Surrogate-model predictions

We ran estimated r²SCAN+rVV10 on a P42/mnm RuO2(110)/P-3m1 CaCd2Sb2(01-11) junction (remark: this method failed a lab check: work of separation) and found that its work of separation W_sep is 1.57 J/m². We ran estimated r²SCAN+rVV10 on a Pnnm RuSb2(110)/Pnma SrTa2O6(100) junction and found that its work of separation W_sep is 0.58 J/m². We ran estimated r²SCAN+rVV10 on P4/nmm ZrSiSe(001) on Fm-3m SrF2(111) (remark: this method failed a lab check: work of separation) and found that its work of separation W_sep is 0.32 J/m². We ran estimated r²SCAN+rVV10 on a Pm-3m NiAl(110)/I4/mmm Sr3Ti2O7(001) junction (remark: this method failed a lab check: work of separation) and found that its work of separation W_sep is 1.03 J/m². When a R-3m RbHoO2(10-11)/R-3m RbDyO2(10-11) junction is calculated with estimated r²SCAN+rVV10, the work of separation W_sep is 1.68 J/m². We ran estimated r²SCAN+rVV10 on a R-3m PtTe(0001)/Pm-3m Ni3Ge(110) junction and found that its work of separation W_sep is 2.26 J/m². When a R-3m Bi(01-12)/Pm-3m Cu3Au(100) junction is calculated with estimated r²SCAN+rVV10, the work of separation W_sep is 2 J/m². When I-42d CuInSe2(101) on P63/mmc MoS2(0001) is calculated with estimated r²SCAN+rVV10, the work of separation W_sep is 0.23 J/m². We ran estimated r²SCAN+rVV10 on a Fm-3m Pt(111)/F-43m GaP(110) junction (remark: this method failed a lab check: work of separation) and found that its work of separation W_sep is 2.61 J/m². When a P63/mmc Ti2AlN(0001)/P6/mmm YbSi2(11-20) junction is calculated with estimated r²SCAN+rVV10, the work of separation W_sep is 3.2 J/m². When Fm-3m Pb(111) on Fd-3m LaRu2(111) is calculated with estimated r²SCAN+rVV10, the work of separation W_sep is 2.01 J/m². We ran estimated r²SCAN+rVV10 on a P-3m1 TiTe2(0001)/F-43m GaP(111)A junction (remark: this method failed a lab check: work of separation) and found that its work of separation W_sep is 0.5 J/m². We ran estimated r²SCAN+rVV10 on Ca(001) on TiSi2(010) (C49 structure) (remark: this method has passed no lab check, and failed one on pairs that react) and found that its work of separation W_sep is 2.08 J/m². We ran estimated r²SCAN+rVV10 on a P63/mmc La(0001)/P63/mmc BN(0001) junction (remark: this method failed a lab check: work of separation) and found that its work of separation W_sep is 0.39 J/m². When F-43m GaAs(111)A on F-43m ZnS(111)A is calculated with estimated r²SCAN+rVV10, the work of separation W_sep is 0.98 J/m². When a P-3m1 Tm2O2S(0001)/Fm-3m Rb2Se(111) junction is calculated with estimated r²SCAN+rVV10, the work of separation W_sep is 0.25 J/m². We ran estimated r²SCAN+rVV10 on Cu3Au(111) on Nb2C(0001) (anti-CdI2 structure) (remark: this method has passed no lab check, and failed one on pairs that react) and found that its work of separation W_sep is 4.07 J/m². We ran estimated r²SCAN+rVV10 on a Fm-3m Th(111)/P63/mcm Ti5Si3(10-10) junction and found that its work of separation W_sep is 2.93 J/m². We ran estimated r²SCAN+rVV10 on a Fm-3m Au(100)/P6422 TaSi2(10-10) junction and found that its work of separation W_sep is 2.9 J/m². When P-62m TaN(10-10) on Fm-3m Tl2PtCl6(111) is calculated with estimated r²SCAN+rVV10 (remark: this method failed a lab check: work of separation), the work of separation W_sep is 2.01 J/m². We ran estimated r²SCAN+rVV10 on a P-31c Ti6O(10-10)/I41/a HfGeO4(001) junction (remark: this method failed a lab check: work of separation) and found that its work of separation W_sep is 3.66 J/m². We ran estimated r²SCAN+rVV10 on a P6/mmm YGa2(0001)/Fm-3m Rb2PbCl6(110) junction (remark: this method failed a lab check: work of separation) and found that its work of separation W_sep is 3.29 J/m². We ran estimated r²SCAN+rVV10 on a Fd-3m TiW(110) [bcc (110)]/Fd-3m PrPt2(110) junction and found that its work of separation W_sep is 4.02 J/m². When a Pm-3m HfRu(110)/Fd-3m YPt2(110) junction is calculated with estimated r²SCAN+rVV10, the work of separation W_sep is 3.57 J/m².